Surrogate-model predictions

When a hexagonal NbB2(10-11)/cubic ScS(100) stack is calculated with surrogate r2SCAN+rVV10, the work of separation (WoS) is 1.56 J m⁻².
We ran surrogate r2SCAN+rVV10 on a cubic YH2(111)/tetragonal CuAl2(110) stack and found that its work of separation (WoS) is 1.64 J m⁻².
When a rhombohedral perovskite LaCuO3(01-12)/cubic Pd3Sn(100) stack is calculated with surrogate r2SCAN+rVV10, the work of separation (WoS) is 2.85 J m⁻².
When Pnnm CrB4(100) on F-43m InAs(110) is calculated with surrogate r2SCAN+rVV10 (remark: this method failed a lab check: work of separation), the work of separation (WoS) is 2.2 J m⁻².
We ran surrogate r2SCAN+rVV10 on a cubic Mo3Ga(110)/hexagonal AlB2(10-11) stack and found that its work of separation (WoS) is 4.3 J m⁻².
We ran surrogate r2SCAN+rVV10 on a hexagonal MoP(10-11)/orthorhombic BaAu2P4(011) stack (remark: this method failed a lab check: work of separation) and found that its work of separation (WoS) is 1.76 J m⁻².
When a tetragonal Mn2Au(001)/α-CaF2(110) stack is calculated with surrogate r2SCAN+rVV10 (remark: this method failed a lab check: work of separation), the work of separation (WoS) is 0.77 J m⁻².
When a tetragonal FePt(100)/tetragonal LaCuOS(102) stack is calculated with surrogate r2SCAN+rVV10 (remark: this method failed a lab check: work of separation), the work of separation (WoS) is 2.07 J m⁻².